Calculated results with some random noise added

approximate HSE06 run on 4H-SiC, complex of magnesium in place of one silicon atom and a V_Si vacancy (remark: Mg_Si–v_Si(0) can rearrange into a lower defect; Mg_Si–v_Si(-1) can rearrange into a lower defect; the host may rearrange around Mg_Si–v_Si(-1); Mg_Si–v_Si can rearrange into a lower defect) finished: 0/-1 level relative to the VBM = 1.66 eV
approximate HSE06 run on polar orthorhombic HfO2, substitutional Al on the Hf sublattice next to a Ta atom occupying a Hf site (remark: some electrons of Al_Hf–Ta_Hf(-3) may be the host's own) finished: thermodynamic -2/-3 level above the valence band = 5.36 eV
approximate HSE06 run on rhombohedral LaAlO3, La monovacancy directly beside the N-on-O substitution finished: thermodynamic charge transition level (+1/-3) from the valence band = 1.91 eV
approximate HSE06 run on germanium, gallium substituting for germanium next to gallium at a germanium site (remark: Ga_Ge–Ga_Ge(-1) may not be converged) finished: ε(-1/-2) − E_V = 0.26 eV